# Neural-network predictions for known or invented materials (not simulated directly)

Calculations on a (10-1)-oriented surface of Th2H12C4N5F19 (P2_1/c) (from the bulk band edges) with ML-r2SCAN+rVV10 yield an ionisation energy of 8.71 eV.

With ML-DFT-r2SCAN, we obtain for a (111)-oriented surface of pyrite-type palladium difluoride (from the bulk band edges) an ionisation energy of 6.87 eV.

Calculations on the (110) surface of Ga3Te2S (Cm) (from the bulk band edges) with ML-r2SCAN+rVV10 yield an ionisation energy of 5.13 eV.

Calculations on a (101)-oriented surface of Cs2PtSe2 (Immm) (from the bulk band edges) with ML-r2SCAN+rVV10 yield an ionisation energy of 2.99 eV.

Calculations on a (0001)-oriented surface of CoF6Pt (R-3) (from the bulk band edges) with ML-DFT-HSE06 yield an ionisation energy of 10.19 eV.

Calculations on a (012)-oriented surface of MgO4Y2 (Pnma) (from the bulk band edges) with ML-DFT-HSE06 yield an ionisation energy of 6.78 eV.

With ML-DFT-HSE06, we obtain for a (010)-oriented surface of MoNaO8P2 (P2_12_12_1) (from the bulk band edges) an ionisation energy of 7.56 eV.

With ML-r2SCAN+U, we obtain for the (112) surface of Zn3Mn3O8 (C2/m) (from the bulk band edges) an ionisation energy of 5.53 eV.

With ML-DFT-HSE06, we obtain for the (100) surface of LaPr3Zn4Ge2O14 (P-4) (from the bulk band edges) (remark: 4f levels left out) an ionisation energy of 6.58 eV.

Calculations on a (10-10)-oriented surface of Ba5O15P4 (P-3c1) (from the bulk band edges) with ML-DFT-r2SCAN yield an ionisation energy of 5.07 eV.

Calculations on a (131)-oriented surface of O6Tl2W (Aea2) (from the bulk band edges) with ML-DFT-r2SCAN yield an ionisation energy of 7.23 eV.

Calculations on a (100)-oriented surface of AlO3Rb3 (P2_1/c) (from the bulk band edges) with ML-DFT-HSE06 yield an ionisation energy of 3.28 eV.

Calculations on a (001)-oriented surface of AgCaSe3Y (P2_1/m) (from the bulk band edges) with ML-r2SCAN+rVV10 yield an ionisation energy of 5.26 eV.

With ML-DFT-r2SCAN, we obtain for a (100)-oriented surface of K2Ca(SO4)2·2H2O (P2_1/c) (from the bulk band edges) an ionisation energy of 6.94 eV.

With ML-DFT-HSE06, we obtain for the (211) surface of Y2Be2Nb2Te5O20 (Fdd2) (from the bulk band edges) an ionisation energy of 7.66 eV.

With ML-DFT-r2SCAN, we obtain for a (011)-oriented surface of Ag3F20Li3Sn2 (Amm2) (from the bulk band edges) an ionisation energy of 9.70 eV.

With ML-DFT-r2SCAN, we obtain for a (110)-oriented surface of zinc gallium sulfide (ZnGa2S4) (Imma) (from the bulk band edges) an ionisation energy of 6.06 eV.

Calculations on a (11-20)-oriented surface of Al3Be2F17Hf (R-3) (from the bulk band edges) with ML-DFT-r2SCAN yield an ionisation energy of 11.37 eV.

Calculations on a (110)-oriented surface of cubic GaMo4Se8 (from the bulk band edges) with ML-DFT-r2SCAN yield an ionisation energy of 5.13 eV.

Calculations on the (001) surface of Cu3(AsO4)2 (P-1) (from the bulk band edges) with ML-DFT-HSE06 yield an ionisation energy of 8.15 eV.

Calculations on a (111)-oriented surface of cubic double perovskite MnO6Sr2Te (from the bulk band edges) with ML-r2SCAN+U yield an ionisation energy of 3.38 eV.

Calculations on a (010)-oriented surface of F4InNa (P2_1/c) (from the bulk band edges) with ML-r2SCAN+U yield an ionisation energy of 9.38 eV.

With ML-DFT-r2SCAN, we obtain for a (100)-oriented surface of Al2Br6CsF (Pa-3) (from the bulk band edges) an ionisation energy of 7.55 eV.

With ML-DFT-r2SCAN, we obtain for a (0001)-oriented surface of BaO6RhRu (P312) (from the bulk band edges) an ionisation energy of 3.17 eV.